{"compound": "amorphous 48.7Al2O3–22.2Nb2O5–29.1HfO2 (mol%)", "method": "ML-r²SCAN+rVV10", "remark": "a learned potential made the glass", "dens. [g cm⁻³]": 4.93}
{"compound": "amorphous 63.9SiO2–28.6Li2O–7.5Al2O3 (mol%)", "method": "ML-r²SCAN+rVV10", "remark": "a learned potential made the glass", "dens. [g cm⁻³]": 2.39}
{"compound": "a-Ge32Te46Se22", "method": "ML-r²SCAN+rVV10", "remark": "a learned potential made the glass", "dens. [g cm⁻³]": 5.04}
{"compound": "amorphous 32.5Ga2O3–54.3SnO2–13.2ZrO2 (mol%)", "method": "ML-r²SCAN+rVV10", "remark": "a learned potential made the glass", "dens. [g cm⁻³]": 5.93}
{"compound": "amorphous La67Y33 oxynitride with 55% N", "method": "ML-r²SCAN+rVV10", "remark": "a learned potential made the glass", "dens. [g cm⁻³]": 5.73}
{"compound": "W49Co43P8 metallic glass", "method": "ML-r²SCAN", "remark": "a learned potential made the glass", "dens. [g cm⁻³]": 14.84}
{"compound": "amorphous 80.2La2O3–8.5Na2O–11.3BaO (mol%)", "method": "ML-r²SCAN+rVV10", "remark": "a learned potential made the glass", "dens. [g cm⁻³]": 5.94}
{"compound": "amorphous Al59C33Sr5W3 oxide", "method": "ML-r²SCAN+rVV10", "remark": "a learned potential made the glass", "dens. [g cm⁻³]": 3.24}